Calculated results with some random noise added

compound  space group  case  functional  remark  result
wurtzite GaN  P63mc  nearest-neighbor pair of P in place of one N atom and a Mn atom occupying a Ga site  approximate HSE06  -  binding energy associated with Mn_Ga(0) + P_N(0) → Mn_Ga–P_N(0) 0.78 eV
4H-SiC  -  Cl on C's site next to Sc on Si's site  approximate HSE06  -  +2/+1 level relative to the VBM 2.45 eV
rhombohedral LiTaO3  -  B interstitial in the +3 charge state  approximate r2SCAN  -  migration barrier (along [1 2 -1]) 1.1 eV
beta-Ga2O3  -  Li on Ga's site next to Li on Ga's site  approximate HSE06  the host may rearrange around Li_Ga–Li_Ga(+1)  E(+1/0) − E_VBM 0.96 eV
hafnon, HfSiO4  -  F on O's site next to Y on Hf's site  approximate HSE06  the host may rearrange around F_O–Y_Hf(-2); the host may rearrange around F_O(-1)  binding energy associated with F_O(-1) + Y_Hf(-1) → F_O–Y_Hf(-2) -0.23 eV
2H-MoS2  P63/mmc  C at a S site paired with a Re atom occupying a Mo site  approximate HSE06  -  E(0/-1) − E_VBM 0.95 eV
CaF2  Fm-3m  Pt interstitial in the 0 charge state, fluorite-type  approximate HSE06  -  migration energy (in all three dimensions) 0.77 eV
rock-salt MgO  -  Li on Mg's site next to a vacancy of Mg  approximate HSE06  the host may rearrange around Li_Mg–v_Mg(+1)  fixed-charge binding energy (q = +1) 1.11 eV
Hf0.5Zr0.5O2 in hafnia's polar orthorhombic form, with Hf and Zr in alternate (001) planes  -  C_O-Ti_Hf pair  approximate HSE06  -  neutral complex dissociation energy 1.18 eV
sinoite (Si2N2O)  -  nearest-neighbor pair of a V_N vacancy and O on the N site  approximate HSE06  -  distance of the 0/-1 level below the conduction band 1.4 eV
Al  Fm-3m  substitutional Pd on the Al sublattice diffusing with a Al vacancy, fcc  approximate r2SCAN  -  migration barrier (in all three dimensions) 1.31 eV
rhombohedral LaAlO3  R-3c  H at an interstitial site and the Ca-on-La substitution on neighbouring sites  approximate HSE06  -  energy released by the reaction Ca_La(-1) + H_i(+1) → Ca_La–H_i(0) 0.67 eV
wurtzite AlN  -  substitutional Si on the Al sublattice beside substitutional Mg on the Al sublattice  approximate HSE06  -  energy lowering upon pairing, Mg_Al(0) + Si_Al(+1) → Mg_Al–Si_Al(+1) 0.17 eV
β-Si3N4  -  P_Si-Si_N pair  approximate HSE06  P_Si–Si_N(0) can rearrange into a lower defect; P_Si–Si_N can rearrange into a lower defect  binding energy (positive if they attract) (P_Si(+1) + Si_N(-1) → P_Si–Si_N(0)) 2.89 eV
Si  Fd-3m  argon migration by the interstitial mechanism, diamond-cubic, charge 0  approximate r2SCAN  -  diffusion barrier (in all three dimensions) 1.18 eV
baddeleyite-type HfO2  -  vacancy of Hf next to interstitial Li  approximate HSE06  the host may rearrange around v_Hf–Li_i(0); the host may rearrange around v_Hf(0)  binding energy (positive if they attract) (between neutral defects) 6.26 eV
tetragonal SrTiO3  I4/mcm  La_Sr-V_O pair  approximate HSE06  sensitive to the host's soft mode; the perfect host can distort, which the reference lacks  binding energy of the neutral pair -0.18 eV
AlAs  -  interstitial Ta atoms [0], zinc-blende, unpaired electrons: 1  approximate r2SCAN  The search reached its limit of time before it had tried every likely hop, so a lower path is likelier than usual; If the spin changes on the way, to 3 unpaired electrons, the barrier in r2SCAN could be as low as 2.01 eV  energy barrier for diffusion (excluding formation) (in all three dimensions) 2.21 eV
crystalline InGaZnO4, with Ga and Zn ordered in rows  -  nitrogen on the oxygen site next to a hydrogen atom at an interstitial site  approximate HSE06  -  Fermi-level-dependent binding energy at the conduction band's bottom 1.39 eV
ZnTe  -  Ge on interstitial sites carrying total charge +2, zinc-blende  approximate r2SCAN  -  kinetic barrier to long-range diffusion (in all three dimensions) 1.03 eV
wurtzite ZnO  P63mc  V_O-V_O complex  approximate HSE06  -  energy lowering upon pairing, v_O(0) + v_O(0) → v_O–v_O(0) 0.13 eV
α-SnO  P4/nmm  F on O's site next to Y on Sn's site  approximate HSE06  F_O–Y_Sn(0) has rearranged away from the named sites  binding energy when E_F lies at the conduction band's bottom 1.05 eV
zircon, ZrSiO4  -  substitutional Y on the Zr site immediately neighbouring one P atom in place of a host Si atom  approximate HSE06  -  binding energy for all-neutral constituents 6.75 eV
h-BN  -  complex of a B vacancy and a missing N atom  approximate HSE06  v_B can rearrange into a lower defect  binding energy, neutral complex from neutral partners 6.47 eV